Regarding Zr0.03Dy0.97, its ML-estimated transverse sound velocity is 1.7 km/s.